# Predictions of a model fitted to DFT

Y(0001) on AlN(11$\bar{2}$0) (wurtzite type) was studied in ML-r²SCAN+rVV10, where its interfacial distance equals 2.2 angstrom. Ag(111) on CoSi2(110) (fluorite structure) was studied in ML-r²SCAN+rVV10, where its interfacial distance equals 2.2 angstrom. Within ML-r²SCAN+rVV10, Os(0001) on B-terminated HfB$_2$(0001) (aluminium diboride type) is found to have an interfacial distance of 1.9 angstrom. Within ML-r²SCAN+rVV10, Rh(111) on W$_2$C(101) (ζ-Fe2N type) is found to have an interfacial distance of 1.8 angstrom.